{"formula": "tetragonal NaY(SO4)2", "sg": "I-4, No. 82", "xc": "ML-r2SCAN", "static dielectric constant": 9.7}
{"formula": "orthorhombic Rb3Fe2S7", "sg": "Cmcm, No. 63", "xc": "ML-r2SCAN+U", "estimated VBM–CBM gap [eV]": 0.54}
{"formula": "KGe3AsP2", "sg": "Pmc21", "case": "P vacancy, in the growth that favours it most", "xc": "ML-r2SCAN+rVV10 with HSE06 band edges", "remark": "further charges may be stable", "defect formation energy E^f for a mid-gap Fermi level [eV]": 1.79}
{"formula": "monoclinic NaYb2F7", "sg": "C2/c, No. 15", "case": "(11-1) surface plane", "xc": "ML-r2SCAN", "specific surface energy [J m⁻²]": 0.60}
{"formula": "hexagonal ordered Sr0.5Ca0.5P", "sg": "P-62m, No. 189", "case": "silicon substituting for phosphorus (SiP)", "xc": "ML-HSE06", "remark": "further charges may be stable", "trap level Et − Ev (0/-) [eV]": 0.59}
{"formula": "Cr3Si on InGaAs2(001)", "xc": "ML-r2SCAN", "interfacial energy σ [J m⁻²]": 1.98}
{"formula": "tetragonal ScPd9Bi2", "sg": "P4/mmm, No. 123", "xc": "ML-r2SCAN", "shear elastic modulus [GPa]": 47.4}
{"formula": "monoclinic FrCsK2ZnCoSn2", "sg": "Pm, No. 6", "xc": "ML-HSE06", "optical permittivity ε_opt": 7.63}
{"formula": "rhombohedral RbTmO2(0001) on hexagonal ZnO(11-20)", "xc": "ML-r2SCAN+rVV10", "remark": "this method failed a lab check", "ideal work of separation (W_sep) [J m⁻²]": 0.44}
{"formula": "cubic Sb5Se8", "sg": "F-43m, No. 216", "case": "selenium vacancy diffusion, path: the easiest", "xc": "ML-r2SCAN on a learned potential's paths", "activation energy for migration [eV]": 0.59}
{"formula": "orthorhombic ScGe(001)/cubic Xe(100) interface", "xc": "ML-r2SCAN+rVV10 with HSE06 band edges", "remark": "this method failed a lab check", "Schottky barrier height for electrons [eV]": 1.86}
{"formula": "monoclinic Ba6Si3In", "sg": "P2_1/m, No. 11", "case": "neutral vacant indium site (VIn), indium-rich environment", "xc": "ML-r2SCAN", "defect formation energy [eV]": 1.04}